A fitted model's guesses for possibly hypothetical materials:

formula, theory, remark, result
P-3m1 La2O3(0001) on I-42d AgAlS2(101), ML-r²SCAN+rVV10 with HSE06 band edges, -, valence band offset ΔEv (positive if lower in AgAlS2) -1.2 eV
ZnTe(100) (F-43m)/ZrMo2O8(20-1) (C2/c) heterointerface, ML-r²SCAN+rVV10 with HSE06 band edges, -, valence band offset ΔEv (positive if lower in ZrMo2O8) 3.9 eV
F-43m BAs(110) on P-3m1 SnS2(0001), ML-r²SCAN+rVV10 with HSE06 band edges, -, valence band offset ΔEv (positive if lower in SnS2) 1.5 eV
Fm-3m CaTe(100) on Ima2 Ca2Al2O5(010), ML-r²SCAN+rVV10 with HSE06 band edges, -, valence band offset ΔEv (positive if lower in Ca2Al2O5) 2.4 eV
P-3m1 Ge2Sb2Te5(0001) on Pnma Cs2S(001), ML-r²SCAN+rVV10 with HSE06 band edges, -, valence band offset ΔEv (positive if lower in Cs2S) 0.2 eV
ZnSe(111)B (F-43m)/ThOTe(001) (P4/nmm) heterointerface, ML-r²SCAN+rVV10 with HSE06 band edges, -, valence band offset ΔEv (positive if lower in ThOTe) 0.1 eV
Fm-3m AgCl(100) on P4/mmm TlAlF4(001), ML-r²SCAN+rVV10 with HSE06 band edges, -, valence band offset ΔEv (positive if lower in TlAlF4) 1.2 eV
P-3m1 Ho2O2Se(0001) on Pmn21 AgCd2GaS4(100), ML-r²SCAN+rVV10 with HSE06 band edges, 4f levels left out, valence band offset ΔEv (positive if lower in AgCd2GaS4) 0.8 eV
TmOI(001) (P4/nmm)/GaN(110) (F-43m) heterointerface, ML-r²SCAN+rVV10 with HSE06 band edges, 4f levels left out, valence band offset ΔEv (positive if lower in GaN) -0.5 eV
F-43m AlSb(111)B on Fm-3m PbF2(111), ML-r²SCAN+rVV10 with HSE06 band edges, -, valence band offset ΔEv (positive if lower in PbF2) 3.6 eV
Ca2V2O7(100) (P-1)/RuGe(100) (P213) heterointerface, ML-r²SCAN+rVV10 with HSE06 band edges, -, valence band offset ΔEv (positive if lower in RuGe) -3.6 eV
Ga2Te5(100) (I4/m)/As2Te3(001) (C2/m) heterointerface, ML-r²SCAN+rVV10 with HSE06 band edges, -, valence band offset ΔEv (positive if lower in As2Te3) -0.9 eV
CaBr2(010) (Pnnm)/InP(110) (F-43m) heterointerface, ML-r²SCAN+rVV10 with HSE06 band edges, -, valence band offset ΔEv (positive if lower in InP) -2.0 eV
SrP(10-10) (P-62m)/Pb2ZrTiO6(110) (I4mm) [perovskite (100)] heterointerface, ML-r²SCAN+rVV10 with HSE06 band edges, -, valence band offset ΔEv (positive if lower in Pb2ZrTiO6) 2.7 eV
Ba3Nb2O8(0001) (R-3m)/InSe(0001) (P63/mmc) heterointerface, ML-r²SCAN+rVV10 with HSE06 band edges, -, valence band offset ΔEv (positive if lower in InSe) -0.1 eV
Al2O3(100) (C2/m)/RbDyO2(0001) (R-3m) heterointerface, ML-r²SCAN+rVV10 with HSE06 band edges, 4f levels left out, valence band offset ΔEv (positive if lower in RbDyO2) -5.0 eV
"Fm-3m PbF2(110) on F-43m InAs(100), fit 3", ML-r²SCAN+rVV10 with HSE06 band edges, -, valence band offset ΔEv (positive if lower in InAs) -3.3 eV
Li3PO4(100) (Pnma)/MgSb2O6(100) (P42/mnm) heterointerface, ML-r²SCAN+rVV10 with HSE06 band edges, -, valence band offset ΔEv (positive if lower in MgSb2O6) 0.4 eV
KLaO2(0001) (R-3m)/AgScSe2(10-10) (P-3m1) heterointerface, ML-r²SCAN+rVV10 with HSE06 band edges, -, valence band offset ΔEv (positive if lower in AgScSe2) 0.6 eV
R-3m Ge4As2Te7(0001) on R-3m Bi2GeTe4(0001), ML-r²SCAN+rVV10 with HSE06 band edges, -, valence band offset ΔEv (positive if lower in Bi2GeTe4) 0.6 eV
Ca2PI(10-14) (R-3m)/KInTe2(211) (I4/mcm) heterointerface, ML-r²SCAN+rVV10 with HSE06 band edges, -, valence band offset ΔEv (positive if lower in KInTe2) 0.2 eV
Na2S5(110) (Pnma)/CdSe(110) (F-43m) heterointerface, ML-r²SCAN+rVV10 with HSE06 band edges, -, valence band offset ΔEv (positive if lower in CdSe) 0.0 eV
Ba4As2O(001) (I4/mmm)/Sr2TiO4(001) (I4/mmm) heterointerface, ML-r²SCAN+rVV10 with HSE06 band edges, -, valence band offset ΔEv (positive if lower in Sr2TiO4) 2.5 eV
InSe(0001) (P63/mmc)/GaSb(110) (F-43m) heterointerface, ML-r²SCAN+rVV10 with HSE06 band edges, -, valence band offset ΔEv (positive if lower in GaSb) -1.1 eV